Surrogate-model predictions

crystal	method	remark	result
HfMo2(111)/YIr2(111) junction	ML-estimated r2SCAN+rVV10	-	interface separation energy 6.19 J m-2
Ir(001) bonded to baddeleyite-type HfO2(111)	ML-estimated r2SCAN+rVV10	this method failed a lab check: a work of adhesion's change between two substrates	work of interfacial separation per unit area 1.55 J m-2
HfSi(210)/BiGaO3(100) junction	ML-estimated r2SCAN+rVV10	this method failed a lab check: work of separation	interface separation energy 1.93 J m-2
NbAs2(001)/NbP(001) junction	ML-estimated r2SCAN+rVV10	-	interface separation energy 4.11 J m-2